# ML estimates for real and hypothetical materials

| formula | symmetry | functional | result |
|---|---|---|---|
| Ge3O4N2H2 | I-42m | ML-DFT-r2SCAN | high-frequency dielectric constant 2.86 |
| Cs2Hf(BO3)2 | R-3m | ML-DFT-r2SCAN | high-frequency dielectric constant 3.13 |
| Zn2FeRh3O8 | R-3m | ML-r2SCAN+U and HSE06 | high-frequency dielectric constant 5.60 |
| Cs₂Co(SO₄)₂·2H₂O | P1̄ | ML-r2SCAN+U and HSE06 | high-frequency dielectric constant 2.38 |
| BiAsO3 | P21/c | ML-DFT-HSE06 | high-frequency dielectric constant 4.81 |
| Cu₅ZrTi₄O₁₅ | Cmm2 | ML-DFT-r2SCAN | r2SCAN high-frequency relative permittivity 6.68 |
| CsBaPaS₄ | I4/mmm | ML-DFT-r2SCAN | r2SCAN high-frequency relative permittivity 5.40 |
| BaSrDySbO₆ | F4̄3m | ML-DFT-r2SCAN | r2SCAN high-frequency relative permittivity 3.84 |
| GdY₃O₆ | P6₃/mmc | ML-HSE06, on the structure from r2SCAN | HSE06 electronic dielectric constant 3.60 |
| AgRbAl₂Te₄ | I4̄2m | ML-r2SCAN and r2SCAN+rVV10 | high-frequency dielectric constant 6.61 |
| SrCaHgAs2 | Cmc21 | ML-DFT-r2SCAN | high-frequency dielectric constant 10.9 |
| KNaAg₂Te₂ | C2/m | ML-DFT-HSE06 | high-frequency dielectric constant 6.30 |